Estimated by a model fitted to DFT

Pm-3m YAg(111) on R-3m TlBiTe2(0001) by ML-r2SCAN+rVV10 (remark: this method failed a lab check: work of separation) => work of separation 1.86 J/m²
SrAg$_{5}$(11$\bar{2}$1) covered by TiAl$_{3}$(101) by ML-r2SCAN+rVV10 => work of separation 2.24 J/m²
ferroelectric orthorhombic ZrO$_{2}$(210) covered by CaCO$_{3}$(10$\bar{1}$1) by ML-r2SCAN+rVV10 => work of separation 1.57 J/m²
TiIr$_{3}$(100) covered by Cu$_{3}$Sn(001) by ML-r2SCAN+rVV10 => work of separation 3.74 J/m²
R-3m Bi(0001) on I4/mmm In(101) by ML-r2SCAN+rVV10 => work of separation 0.55 J/m²
ThSe(100) covered by PdHg(110) by ML-r2SCAN+rVV10 => work of separation 1.6 J/m²
SrSi$_{6}$N$_{8}$(110) covered by GeSe(100) by ML-r2SCAN+rVV10 => work of separation 0.95 J/m²
Al$_{3}$Sc(111)/Nb$_{2}$C(01$\bar{1}$2) (anti-CdI2 type) stack by ML-r2SCAN+rVV10 (remark: this method has passed no lab check, and failed one on pairs that react) => work of separation 2.95 J/m²
RbI(110) covered by Pd$_{16}$S$_{7}$(110) by ML-r2SCAN+rVV10 (remark: this method failed a lab check: work of separation) => work of separation 0.75 J/m²
CaS(100) covered by CuS$_{2}$(100) by ML-r2SCAN+rVV10 (remark: this method failed a lab check: work of separation) => work of separation 0.6 J/m²
MgCu$_{2}$(100) covered by HoRh(110) by ML-r2SCAN+rVV10 => work of separation 2.62 J/m²
YCuS$_{2}$(001) covered by KHoS$_{2}$(0001) by ML-r2SCAN+rVV10 => work of separation 0.56 J/m²
Cmcm YGe(001) on Pm-3m HoHg(111) by ML-r2SCAN+rVV10 => work of separation 1.94 J/m²
Cmcm Sr3Sn2O7(100) on Pnma CsPbBr3(010) by ML-r2SCAN+rVV10 => work of separation 0.85 J/m²
Pmn21 TaIrTe4(001) on Pm-3m FeRh(110) by ML-r2SCAN+rVV10 => work of separation 1.28 J/m²
P63/mmc Dy(0001) on P63/mmc Hf(10-11) by ML-r2SCAN+rVV10 => work of separation 2.91 J/m²
Pnma CoB(210) on F-43m CdS(110) by ML-r2SCAN+rVV10 (remark: this method failed a lab check: work of separation) => work of separation 1.21 J/m²
Ni(001)/HfO$_{2}$(111) (baddeleyite structure) stack by ML-r2SCAN+rVV10 (remark: this method failed a lab check: a work of adhesion's change between two substrates) => work of separation 1.66 J/m²
ZnSe(110) covered by Ga$_{2}$AsP(100) [zincblende (110)] by ML-r2SCAN+rVV10 => work of separation 1.51 J/m²
rhombohedral CuAlO$_{2}$(01$\bar{1}$2) covered by Rh$_{2}$P(110) by ML-r2SCAN+rVV10 (remark: this method failed a lab check: work of separation) => work of separation 1.1 J/m²
Fm-3m ScSb(100) on P-6m2 MoP(10-11) by ML-r2SCAN+rVV10 => work of separation 2.49 J/m²
Cr$_{3}$Si(110) covered by Cu(100) by ML-r2SCAN+rVV10 => work of separation 4.1 J/m²
rhombohedral InSe(0001) covered by CrSb(0001) by ML-r2SCAN+rVV10 (remark: this method failed a lab check: work of separation) => work of separation 1.69 J/m²
Fd-3m HfW2(110) on R3c BiAlO3(11-20) by ML-r2SCAN+rVV10 (remark: this method failed a lab check: work of separation) => work of separation 4.38 J/m²